A fitted model's guesses for materials that may not exist (not simulated directly)

Within ML-r²SCAN+rVV10, monoclinic AuGeSb$_{4}$ [#10] is found to have a bulk modulus of 64 GPa.
BaAg2SnGeSe6 [P-421c] was studied in ML-r2SCAN, where its mean lattice thermal conductivity with one isotope of each element at 300 K by the Boltzmann equation in r2SCAN equals 0.44 W/(m K).